Surrogate-model predictions

ML-estimated r2SCAN+rVV10 predicts that Pm-3m ErMg(100) on I41md TaAs(001) has a work of separation of 3.3 J/m².
ML-estimated r2SCAN+rVV10 gives Fm-3m Co(110) on Fm-3m CsF(100) (remark: this method failed a lab check: work of separation) a work of separation of 0.4 J/m².
ML-estimated r2SCAN+rVV10 gives Au (111) on a Nb2O5 (110) substrate (remark: this method failed a lab check: a work of adhesion's change between two substrates) a work of separation of 0.7 J/m².
ML-estimated r2SCAN+rVV10 gives P31c Ge3N4(10-10) on F-43m VFeSb(110) a work of separation of 2.3 J/m².
ML-estimated r2SCAN+rVV10 predicts that K (110) on a rutile-structured GeO2 (100) substrate (remark: this method failed a lab check: a work of adhesion's change between two substrates) has a work of separation of 1.1 J/m².
ML-estimated r2SCAN+rVV10 predicts that the GeTe (100) (Fm-3m)/Cu2O (110) (Pn-3m) interface has a work of separation of 1.2 J/m².
ML-estimated r2SCAN+rVV10 gives the SrPd5 (10-10) (P6/mmm)/GeO2 (101) (P4_2/mnm) interface (remark: this method failed a lab check: work of separation) a work of separation of 2 J/m².
ML-estimated r2SCAN+rVV10 gives RuAl (110) on a B-terminated YB2 (0001) substrate (remark: this method has passed no lab check, and failed one on pairs that react) a work of separation of 5.5 J/m².
ML-estimated r2SCAN+rVV10 gives Pm-3m Ni3Si(110) on P4/nmm Ba2OTe(001) (remark: this method failed a lab check: work of separation) a work of separation of 1.6 J/m².
ML-estimated r2SCAN+rVV10 gives Sn (100) on a zinc blende-structured BN (110) substrate (remark: this method failed its lab check) a work of separation of 0.5 J/m².
ML-estimated r2SCAN+rVV10 predicts that the Ti5Si3 (0001) (P6_3/mcm)/Nb (111) (Im-3m) interface has a work of separation of 4.1 J/m².
ML-estimated r2SCAN+rVV10 predicts that the CaAg (001) (Cmcm)/MoN (11-20) (P6_3mc) interface has a work of separation of 2.1 J/m².
ML-estimated r2SCAN+rVV10 predicts that the Y3Ge4 (001) (Cmcm)/NbSe2 (0001) (P6_3/mmc) interface has a work of separation of 1.5 J/m².
ML-estimated r2SCAN+rVV10 predicts that the Pd (111) (Fm-3m)/TiAl (110) (P4/mmm) interface has a work of separation of 4.7 J/m².
ML-estimated r2SCAN+rVV10 predicts that the YP (100) (Fm-3m)/SrSnO3 (001) (Pnma) interface (remark: this method failed a lab check: work of separation) has a work of separation of 1.3 J/m².
ML-estimated r2SCAN+rVV10 gives the TaTe2 (20-1) (C2/m)/TiRe (111) (Pm-3m) interface a work of separation of 2.1 J/m².